Estimates for ideal, clean interfaces

[estimated r2SCAN+rVV10] ζ-Fe2N-structured Mo2C(110)/V(110) interface (remark: this method has passed no lab check, and failed one on pairs that react): work of separation = 5 J/m²
[estimated r2SCAN+rVV10] Cmcm CrB(010) on Fm-3m Rb2Se(110) (remark: this method failed a lab check: work of separation): work of separation = 0.8 J/m²
[estimated r2SCAN+rVV10] P63/mmc C(0001) on Fd-3m LiZn(100): work of separation = 0.6 J/m²
[estimated r2SCAN+rVV10] Ta2B(001) (I4/mcm) grown on InP(100) (F-43m) (remark: this method failed a lab check: work of separation): work of separation = 3.6 J/m²
[estimated r2SCAN+rVV10] ZnS(100) (F-43m) grown on ScTaO4(110) (P2/c): work of separation = 0.8 J/m²
[estimated r2SCAN+rVV10] LuMg(100) (Pm-3m) grown on Ba2OTe(001) (P4/nmm) (remark: this method failed a lab check: work of separation): work of separation = 0.6 J/m²
[estimated r2SCAN+rVV10] SrNb4O6(001) (P4/mmm) grown on CaTe(100) (Fm-3m) (remark: this method failed a lab check: work of separation): work of separation = 0.7 J/m²
[estimated r2SCAN+rVV10] Th(100) (Fm-3m) grown on KNbO3(100) (Amm2) (remark: this method failed a lab check: work of separation): work of separation = 0.7 J/m²
[estimated r2SCAN+rVV10] Ni2Si(001) (Pnma) grown on Co2MnSn(110) (Fm-3m): work of separation = 3.5 J/m²
[estimated r2SCAN+rVV10] Al(111) (Fm-3m) grown on Hf3AlN(001) (Cmcm): work of separation = 2.6 J/m²
[estimated r2SCAN+rVV10] Si3N4(10-10) (P63/m) grown on RuGa2(111) (Fddd): work of separation = 2.2 J/m²
[estimated r2SCAN+rVV10] Ni2B(110) (I4/mcm) grown on Bi2Ru2O7(111) (Fd-3m): work of separation = 2.6 J/m²
[estimated r2SCAN+rVV10] MgCu2(100) (Fd-3m) grown on Nb3Se4(11-20) (P63/m): work of separation = 1.2 J/m²
[estimated r2SCAN+rVV10] P63/mmc Ti2GaC(0001) on Immm V3B4(112): work of separation = 5.1 J/m²
[estimated r2SCAN+rVV10] TiTc(100) (Pm-3m) grown on BaSe(100) (Fm-3m) (remark: this method failed a lab check: work of separation): work of separation = 1.3 J/m²
[estimated r2SCAN+rVV10] Xe(110) (Fm-3m) grown on AgAlTe2(101) (I-42d): work of separation = 0.2 J/m²
[estimated r2SCAN+rVV10] NbIr3(100) (Pm-3m) grown on TaC(100) (Fm-3m): work of separation = 3.8 J/m²
[estimated r2SCAN+rVV10] Pnma P2O5(100) on P-4m2 AlGaAs2(112) [zincblende (110)]: work of separation = 0.2 J/m²
[estimated r2SCAN+rVV10] Fm-3m Pt(111) on R-3m Ba3Nb2O8(0001) (remark: this method failed a lab check: work of separation): work of separation = 0.6 J/m²
[estimated r2SCAN+rVV10] PtSb(10-11) (P63/mmc) grown on ZrTe5(010) (Cmcm): work of separation = 0.8 J/m²
[estimated r2SCAN+rVV10] AlN(10-10) (P63mc) grown on RbBr(100) (Fm-3m): work of separation = 0.8 J/m²
[estimated r2SCAN+rVV10] Pd(100) (Fm-3m) grown on Pd2B(010) (Pnnm): work of separation = 3.3 J/m²
[estimated r2SCAN+rVV10] PtIn2(111) (Fm-3m) grown on Ba3SnO(111) (Pm-3m): work of separation = 1.6 J/m²
[estimated r2SCAN+rVV10] Ag(110) (Fm-3m) grown on RuP2(010) (Pnnm) (remark: this method failed a lab check: work of separation): work of separation = 1.7 J/m²
[estimated r2SCAN+rVV10] P42/mnm RuO2(110) on Cmcm NbB(010): work of separation = 5.4 J/m²
[estimated r2SCAN+rVV10] Nb(110) on B-ended ZrB2(0001) (aluminium diboride structure) (remark: this method has passed no lab check, and failed one on pairs that react): work of separation = 7 J/m²
[estimated r2SCAN+rVV10] AgGaTe2(110) (I-42d) grown on GaSb(110) (F-43m): work of separation = 1 J/m²
[estimated r2SCAN+rVV10] DyH2(111) (Fm-3m) grown on Ta3B2(100) (P4/mbm): work of separation = 2.7 J/m²
[estimated r2SCAN+rVV10] ThGe(100) (Fm-3m) grown on Mo5Si3(100) (I4/mcm): work of separation = 3.1 J/m²
[estimated r2SCAN+rVV10] P-3m1 Sc2C(0001) on R-3m Sr2NBr(0001) (remark: this method failed a lab check: work of separation): work of separation = 1 J/m²
[estimated r2SCAN+rVV10] Sb2Te(0001) (P-3m1) grown on YbSi2(10-11) (P6/mmm): work of separation = 0.7 J/m²
[estimated r2SCAN+rVV10] P63/mmc RhTe(10-10) on Pm-3m YPt3(100): work of separation = 2.2 J/m²